Estimates, from a fitted model

compound | ML-estimated a lattice parameter [ångströms]
GdCo3B [Pm-3m] 3.993
hexagonal PtNi₂ [P6/mmm] 3.473
tetragonal Co₂Sr₄BaN₄ [P4/ncc] 9.64
hexagonal Ga₉Rb₁₀H₂₅ [P6₃/mcm] 7.97
cubic Ru₄DyLi [Fd3̄m] 6.78
Ru0.85Ni0.15 [P63/mmc] 3.147
hexagonal Ag₉Mn₃Gd₂N₇ [P6̄] 8.64
cubic Ag₀.₉₆Fe₀.₀₄ [Im3̄m] 5.999
cubic Sr₀.₁₂₅Li₀.₄₃₇La₀.₄₃₇TiSe₂.₁O₀.₉ [Pm3̄m] 4.538
hexagonal W₃ZnMnSe₈ [P6₃mc] 6.76
tetragonal Fe₂CaGe₂ [I4/mmm] 4.002
hexagonal TaMn₁.₉₅Ti₀.₀₅ [P6₃/mmc] 5.169
DySnIn [P-62m] 6.057
tetragonal SrFe₂Pr₂O₆ [I4/mcm] 4.866
cubic Ni₀.₁₅Fe₂.₈₅O₄ [Fd3̄m] 8.26
cubic Sn₂₃Na₄ [Pm3̄n] 10.79
cubic Tm₃Si₆Pt₂₀ [Fm3̄m] 6.92
rhombohedral Fe₃CdCs₄I₁₂ [R3̄m] 9.46
cubic Ba₂Y₀.₀₅Sc₀.₉₅RuO₆ [Fm3̄m] 8.03
K2.91Na0.09As [P63/mmc] 5.926
tetragonal SmP₂Ag₂ [I4/mmm] 4.113
ZnHo2Se4 [Fd-3m] 11.47
Mg3TiAs2Pb3O14 [P321] 8.82
hexagonal Ti₆Al₂Zn₃O₁₈ [P6/mcc] 6.41
Zr3Ir5B2 [P4/mbm] 8.40
tetragonal MnH₀.₀₆O₁.₉₄ [P4₂/mnm] 4.720
hexagonal RhAlBi [P6̄2m] 6.91
hexagonal V₂In₀.₉Ga₀.₁Ge [P6₃/mmc] 4.606
Na2H15C6N3O [P-3] 8.53
cubic Ta₂NiPb₃O₉ [Pm3̄m] 4.651
trigonal CoCdKF₆ [P3̄1c] 6.68
hexagonal Ga₀.₉Al₀.₁Se [P6̄m2] 3.858